Machine-learning estimates for materials that may not exist

Formula & Method & Remark & Result \\
\hline
CaAg on top of InGaP$_2$ (110) & ML-DFT (r2SCAN) & - & interface energy per unit area -1.0 J/m2 \\
Al (110)/single-layer SnSe junction & ML-r²SCAN+rVV10 with HSE06 band edges & this method failed a lab check & electron injection barrier 0.6 eV \\